Source of all values: a machine-learned model estimating the named method's output, not calculations or measurements. Some random noise has been added.

Estimated binding energy (positive if they attract) (between neutral defects) for the Sr(In)–H(P) complex in InP (surrogate HSE06 hybrid DFT): 1.32 eV.
For a system consisting of a Sb atom occupying a Te lattice site next to the Mn interstitial in cadmium telluride (CdTe), the surrogate HSE06 hybrid DFT binding energy (positive if they attract) (between neutral defects) is about 1.88 eV.
Surrogate HSE06 hybrid DFT | a complex of one Zn atom adsorbed on the sheet and a single Mn adatom at nearest-neighbour separation in single-layer MoSe2 | association energy (energy released on pairing, with all species neutral) | about 1.41 eV
Property: binding energy (positive if they attract) (between neutral defects); system: the (Pt_i + Mg_Y) complex in C-type Y2O3; surrogate HSE06 hybrid DFT value: about 4.71 eV.
The binding energy of the complex (energy released on pairing) for neutral pair from neutral constituents for a Li interstitial defect complexed with a Nb interstitial defect in rhombohedral lanthanum aluminate (R-3c), according to surrogate HSE06 hybrid DFT, is 1.3 eV.
In surrogate HSE06 hybrid DFT, the binding energy E$_b$ for neutral defects (isolated defects minus complex) associated with a Be-on-W substitution complexed with the vanadium interstitial in 2H-WSe$_2$ (P6$_3$/mmc) is 4.99 eV.
The surrogate HSE06 hybrid DFT prediction for the complex binding energy (neutral pair from neutral constituents, positive if bound) of the arsenic–cadmium complex (AsO–CdSc) in cubic Sc₂O₃ is 1.7 eV.
Surrogate HSE06 hybrid DFT binding energy (positive if they attract) (between neutral defects) for a defect pair of a La-site vacancy and interstitial S in rhombohedral LaAlO<sub>3</sub> (R-3c): about 4.9 eV.
